Machine-learning estimates, not calculations

| compound | theory | work of separation W_sep [J/m^2] |
|---|---|---|
| I-42m Cu2ZnGeS4(110) on R-3c LaAlO3(10-14) | ML-predicted r2SCAN+rVV10 | 0.72 |